Formula  Symmetry  Method  Average imaginary part of the interband relative permittivity (800–2500 nm)
Ba6Au2Tc  Fmmm  ML-r²SCAN+rVV10  23.4
CuIrMg3Y3Zn  P-6  ML-r²SCAN  40.7
CaSi6Te18Y5  P1  ML-r²SCAN+rVV10  1.2
In5MgPt  P4/mmm  ML-r²SCAN  64.7
LaPtRh  Imma  ML-r²SCAN  41.5
Ca3CuPd8  R3m  ML-r²SCAN  41.4
Hf2Ta2Ti2YZr  R-3m  ML-r²SCAN  47.8
GeLa8S3Te4  R-3m  ML-r²SCAN+rVV10  16.7
Mn6RhSb  P4/mmm  ML-r²SCAN  31.7
Fe5Na3O11  R-3m  ML-r²SCAN  2.4
Al21Au3La5Sc3Y6  P4mm  ML-r²SCAN  40.0
Bi12CaRh4  Fmmm  ML-r²SCAN+rVV10  44.3
Mn2Pt  I4/mmm  ML-r²SCAN  22.6
AsPt3Zn2  Im-3m  ML-r²SCAN  36.7
Cu2NOY6  Fm-3m  ML-r²SCAN  18.2
AuBi3GePo  P2/m  ML-r²SCAN+rVV10  72.3
ZrNiCu  Pnma  ML-r²SCAN  39.4
CMgNi3  Pm-3m  ML-r²SCAN  26.0
Hf4MnRuZr2  C2/m  ML-r²SCAN  39.9
ordered YMgSn0.5Ge0.5Pd5  Pbam  ML-r²SCAN  42.8
Cu2Hg2Pd  C2/m  ML-r²SCAN  24.1
Rh5Sc2Se  Pbam  ML-r²SCAN  35.0
Y2NiAuGa4  Amm2  ML-r²SCAN  28.8
ScSi2  I41/amd  ML-r²SCAN  35.6
Zr2Nb8Ni5Pd5  I4122  ML-r²SCAN  57.2
Au4Cd  I4/m  ML-r²SCAN  11.7
Ca3Ni4O6Pd8Sn9  R3m  ML-r²SCAN  24.3
TiWRh6  P-6m2  ML-r²SCAN  36.5
Pd2Sc5  C2/c  ML-r²SCAN  31.8
InRh5Sc2  Pbam  ML-r²SCAN  45.3
CoLaMg2Zn  I4mm  ML-r²SCAN  44.4
BiTe3U2Y6  C2/m  ML-r²SCAN  21.9